Surrogate-model predictions

crystal	symmetry	case	method	remark	result
bixbyite In2O3	Ia-3	Si_In-Fe_i pair	surrogate HSE06	-	binding energy in the neutral charge state 0.54 eV
rhombohedral LaAlO3	-	Zn_La substitutional defect directly beside Ta substituting for Al	ML-predicted HSE06	-	stabilization energy of the pair in Ta_Al(+1) + Zn_La(-1) → Ta_Al–Zn_La(0) 0.64 eV
3C-SiC	F-43m	vanadium (V, which isn't a vacancy) on Si's site next to Zn on Si's site	ML-HSE	shallow levels aren't counted	(0/1-) defect level above the top of the valence band 0.58 eV
zinc-blende InP	-	Nb on interstitial sites carrying total charge +2	ML-estimated r2SCAN	-	hopping barrier for long-range diffusion 1.56 eV
alpha-Al2O3	-	single Fe interstitial with one Si atom in place of a host Al atom as its nearest neighbour	ML-HSE06	-	binding energy (positive if they attract) (Si_Al(-1) + Fe_i(0) → Si_Al–Fe_i(-1)) 1.44 eV
zinc-blende GaAs	F-43m	Hf_Ga-Se_As pair	estimated HSE06	-	binding energy (Fermi level at the valence band's top) -0.35 eV
zinc-blende ZnSe	-	P on Zn moving with a neighbouring V_Zn in the -2 charge state	ML-HSE06	-	long-range migration barrier 2.02 eV
diamond cubic Si	-	Ru_Si-S_Si pair	surrogate HSE06	shallow levels aren't counted	+1/0 level, VBM-referenced 0.8 eV